A fitted model's guesses for possibly hypothetical materials (not simulated directly):

According to ML-r2SCAN meta-GGA, Mg3Zr on amorphous SiO2 (remark: a learned potential made the glass) has a work of separation W_sep without relaxation of 1.2 J/m^2.